Learned estimates of DFT results for real and hypothetical materials (not simulated directly).

| crystal | symmetry | system | functional | remark | formation energy in the 0 charge state with the Fermi level at the valence band maximum [eV] |
|---|---|---|---|---|---|
| monoclinic ordered CdSiAs₀.₅P₁.₅ | No. 5 | Nb substituting for Si (NbSi), in the growth that favours it most | ML-r2SCAN with HSE06 band edges | further charges may be stable | 2.25 |
| CuAlS2 | I-42d | S vacancy, in the growth that favours it most | ML-r2SCAN with HSE06 band edges | further charges may be stable | 2.19 |
| rhombohedral Tb₂TeS₂ | No. 160 | Se substituting for S (SeS), in the growth that favours it most | ML-r2SCAN+rVV10 with HSE06 band edges | further charges may be stable | 0.11 |
| cubic ordered InAs₀.₈₇₅P₀.₁₂₅ | No. 216 | B substituting for In (BIn), in the growth that favours it most | ML-r2SCAN+rVV10 with HSE06 band edges | further charges may be stable | 1.74 |
| B2AsN | P-4m2 | Si on N's site, in the growth that favours it most | ML-r2SCAN+rVV10 with HSE06 band edges | further charges may be stable | 5.19 |
| ScCuOS | P4/nmm | N on O's site, in the growth that favours it most | ML-r2SCAN with HSE06 band edges | further charges may be stable | 2.79 |
| CdZn4S5 | R3m | interstitial S, in the growth that favours it most | ML-r2SCAN with HSE06 band edges | further charges may be stable | 1.70 |
| β-Mg₂V₂O₇ | - | Mg antisite on the vanadium site (Mg_{V}), in the growth that favours it most | ML-r2SCAN with HSE06 band edges | further charges may be stable | 4.95 |